Approximate values from a learned model for real and hypothetical materials (not simulated directly)

AlSn15O32 (Fmmm) was studied in ML-r2SCAN meta-GGA, where its ΔE<sub>f</sub> equals -1.9 eV/atom.

Within ML-r2SCAN meta-GGA, Y3SiC (Cmcm) is found to have a ΔE<sub>f</sub> of -0.6 eV/atom.